These calculated values have been blurred a little, so none is exact

zincblende GaAs, O-vacancy pair (O_As–V_Ga)
functional: approximate HSE06 hybrid DFT
remark: v_Ga can rearrange into a lower defect
pair binding energy (positive = bound) for O_As• + V_Ga′′′ → (O_As–V_Ga)′′: 2.16 eV

monoclinic Ga2O3, N-Zr pair (N_O–Zr_Ga)
functional: approximate HSE06 hybrid DFT
pair binding energy (positive = bound) for E_F at the CBM: 0.73 eV

monoclinic HfO2 (space group P21/c, no. 14), S-N pair (S_O–N_i)
functional: approximate HSE06 hybrid DFT
remark: S_O–N_i(+5) can rearrange into a lower defect; S_O–N_i(+5) may not be converged; S_O–N_i can rearrange into a lower defect; N_i can rearrange into a lower defect; a level of S_O–N_i may be missing
pair binding energy (positive = bound) for S_O•• + N_i••• → (S_O–N_i)•••••: 0.36 eV

4H-SiC, C-F pair (C_i–F_i)
functional: approximate HSE06 hybrid DFT
pair binding energy (positive = bound) for C_i× + F_i′ → (C_i–F_i)′: 0.29 eV